At the ML-r2SCAN+rVV10 level, 1L-WSe2/TaC(100) shows an unrelaxed W_sep of 0.60 J/m^2.